Calculated results with some random noise added

ferroelectric orthorhombic HfO₂, Mg_Hf-Ti_Hf | approximate HSE06 (remark: the host may rearrange around Mg_Hf–Ti_Hf(0)) | E(2−/0) - E_VBM 1.55 eV